Estimates, from a fitted model

For each compound: ML-estimated band gap [eV]; ML-estimated modulus of compression [GPa]
YAlTe₀.₆W₀.₄O₆ is 3.79 160
CaNNbS₂ is 1.42 82
BaO₄Tl₂ is 1.88 111
Zn₀.₀₈Cd₀.₉₂SiP₂ is 2.22 87
CeLuSe₃ (Pnma) is 1.16 69
As₂K₃LaS₈ is 2.42 19.2
O₆OsSr₂V is 0.25 187
Ba2ZnP2O8 is 6.20 68
Ce₂Pt₂Se₇ is 0.65 63
Rb2Ru0.15Pt0.85I6O18 is 2.15 28.8
CsIn₅S₆ is 2.27 28.5
CdGa4S7 is 3.42 45.7
PbLu2In3Se5 is 0.97 41.0
CCsF₃Se is 4.51 9.9
Lu₀.₆Tb₀.₄VO₄ is 3.58 136
Cs₄InTe₄Tl is 2.16 13.5
LiMoNaSe₄ is 1.59 17.4
In₃O₆Y is 3.35 170
MoNaO₆V is 2.84 54
Tb2S2.85O0.15 (Pnma) is 2.67 87
Sc₂MnSe₃.₈S₀.₂ is 1.89 68
Co₆O₁₇Rb₄Si₃ (Cc) is 2.06 74
Cu₀.₅₉Ga₀.₅₇₅Ge₀.₄₂Se₀.₁S₁.₉ is 2.34 62
Sc₀.₅Ta₀.₅N is 0.83 295